Machine-learning estimates, not calculations

compound & theory & remark & work of separation [J/m²] \\
\hline
Hf2Si (001) [I4/mcm]/Ta4N5 (001) [I4/m] junction & surrogate r2SCAN+rVV10 & - & 4 \\
ZrB2 (0001) [P6/mmm]/AgCl (100) [Fm-3m] junction & surrogate r2SCAN+rVV10 & this method failed a lab check: work of separation & 2.8 \\
Pnma NiSi(001) on Im-3m Fe(110) & surrogate r2SCAN+rVV10 & - & 3.7 \\
interface between Ir (001) and Ti-terminated Ti3SiC2 (0001) (312 MAX structure) & surrogate r2SCAN+rVV10 & this method has passed no lab check, and failed one on pairs that react & 6.8 \\
Ti3SiC2 (0001) [P63/mmc]/LaLuO3 (001) [Pnma] junction & surrogate r2SCAN+rVV10 & this method failed a lab check: work of separation & 2.4 \\
Im-3m Ir3Ge7(110) on Fd-3m MgSc2S4(110) & surrogate r2SCAN+rVV10 & this method failed a lab check: work of separation & 1 \\
SrGd2O4 (001) [Pnma]/Y2Ti2O7 (110) [Fd-3m] junction & surrogate r2SCAN+rVV10 & - & 1.4 \\
InTe (100) [Fm-3m]/Fe2B (001) [I4/mcm] junction & surrogate r2SCAN+rVV10 & - & 2.4 \\
HoRh (110) [Pm-3m]/TaN (10-10) [P-6m2] junction & surrogate r2SCAN+rVV10 & - & 2.8 \\
Y2C (0001) [R-3m]/FeRh (100) [Pm-3m] junction & surrogate r2SCAN+rVV10 & - & 3.5 \\
VTc (110) [Pm-3m]/ZrSi (001) [Cmcm] junction & surrogate r2SCAN+rVV10 & - & 4.1 \\
Ni3Se2 (01-12) [R32]/BaSnO3 (110) [Pm-3m] junction & surrogate r2SCAN+rVV10 & this method failed a lab check: work of separation & 1.2 \\
HfB2 (11-20) [P6/mmm]/Ge (100) [Fd-3m] junction & surrogate r2SCAN+rVV10 & this method failed a lab check: work of separation & 2.6 \\
LaZn (100) [Pm-3m]/YAg (100) [Pm-3m] junction & surrogate r2SCAN+rVV10 & - & 2.9 \\
GeSe (100) [Pnma]/CaSO4 (100) [Cmcm] junction & surrogate r2SCAN+rVV10 & - & 0.2 \\
interface between Cr (110) and ReB2 (11−20) (rhenium diboride structure) & surrogate r2SCAN+rVV10 & this method has passed no lab check, and failed one on pairs that react & 4.9 \\
NbRuSb (110) [F-43m]/Ca2Ge (011) [Pnma] junction & surrogate r2SCAN+rVV10 & - & 1.7 \\
LaCu2 (0001) [P6/mmm]/Lu (0001) [P63/mmc] junction & surrogate r2SCAN+rVV10 & - & 3.2 \\
Pd3Te2 (021) [Cmcm]/InTe (111) [Fm-3m] junction & surrogate r2SCAN+rVV10 & - & 1.5 \\
Ru (0001) [P63/mmc]/KHoS2 (0001) [R-3m] junction & surrogate r2SCAN+rVV10 & this method failed a lab check: work of separation & 0.4 \\
Zn(0001) on NaCl(001) (rock salt structure) & surrogate r2SCAN+rVV10 & this method failed a lab check: a work of adhesion's change between two substrates & 0.3 \\
Mg (0001) [P63/mmc]/Ni3C (01-12) [R-3c] junction & surrogate r2SCAN+rVV10 & - & 2.9 \\
Os (0001) [P63/mmc]/LuIr2 (111) [Fd-3m] junction & surrogate r2SCAN+rVV10 & - & 5.3 \\
I4/mcm TiSb2(110) on R-3m PdCoO2(0001) & surrogate r2SCAN+rVV10 & - & 4.1 \\
F-43m LiAlSi(100) on P4/nmm LaCuOSe(100) & surrogate r2SCAN+rVV10 & - & 1.5 \\
Bi2Te3 (0001) [R-3m]/BaMg2Bi2 (0001) [P-3m1] junction & surrogate r2SCAN+rVV10 & - & 0.4 \\
NdSe2 (100) [P21/c]/LaN (100) [Fm-3m] junction & surrogate r2SCAN+rVV10 & - & 0.8 \\
ScSe (100) [Fm-3m]/Ru4Si3 (001) [Pnma] junction & surrogate r2SCAN+rVV10 & - & 2.5 \\
P213 FeSi(110) on F-43m BeSe(110) & surrogate r2SCAN+rVV10 & - & 0.9 \\
CdCN2 (01-12) [R-3m]/GaF3 (01-12) [R-3c] junction & surrogate r2SCAN+rVV10 & - & 0.6 \\
NdSe (100) [Fm-3m]/Rh (111) [Fm-3m] junction & surrogate r2SCAN+rVV10 & - & 2.9 \\
Ag2F (10-10) [P-3m1]/Tm2O2S (01-11) [P-3m1] junction & surrogate r2SCAN+rVV10 & this method failed a lab check: work of separation & 1 \\